{"compound": "tetragonal osmium palladium silicide (Os2PdSi)", "space_group": "P4/mmm, no. 123", "method": "ML-r²SCAN", "interband imaginary permittivity ε″ at 0.5 eV": 62}
{"compound": "tetragonal CuIr3 intermetallic", "space_group": "I4/mmm, no. 139", "method": "ML-r²SCAN", "interband imaginary permittivity ε″ at 0.5 eV": 134}